# Surrogate-model predictions for possibly hypothetical materials (not simulated directly)

With ML-r2SCAN, against HSE06's band edges, we obtain for an interstitial H atom in ordered In0.125Ga0.875As (space group F-43m, #216) an ionisation energy of the defect's deepest level with respect to the closer band edge of 0.281 eV. Calculations on Ga-site Co in gallium(III) phosphide (space group P63mc, #186) with ML-r2SCAN, against HSE06's band edges yield an ionisation energy of the defect's deepest level with respect to the closer band edge of 0.424 eV. With ML-r2SCAN, against HSE06's band edges, we obtain for Sc-site Mg in scandium(III) oxide (space group Ia-3, #206) an ionisation energy of the defect's deepest level with respect to the closer band edge of 1.03 eV. With ML-r2SCAN, against HSE06's band edges, we obtain for an interstitial H atom in cubic boron nitride an ionisation energy of the defect's deepest level with respect to the closer band edge of 1.69 eV. With ML-r2SCAN, against HSE06's band edges, we obtain for Al-site Fe in aluminium oxide (space group C2/m, #12) an ionisation energy of the defect's deepest level with respect to the closer band edge of 2.13 eV. With ML-r2SCAN, against HSE06's band edges, we obtain for Sb-site Ge in La3Sb5O12 (space group I-43m, #217) an ionisation energy of the defect's deepest level with respect to the closer band edge of 1.74 eV. With ML-r2SCAN, against HSE06's band edges, we obtain for S-site P in Al4BeTl4Si2S13 (space group I-4c2, #120) an ionisation energy of the defect's deepest level with respect to the closer band edge of 0.92 eV. Calculations on vanadium-site Be in Zn6VO16P3 (space group P1, #1) with ML-r2SCAN, against HSE06's band edges yield an ionisation energy of the defect's deepest level with respect to the closer band edge of 2.27 eV.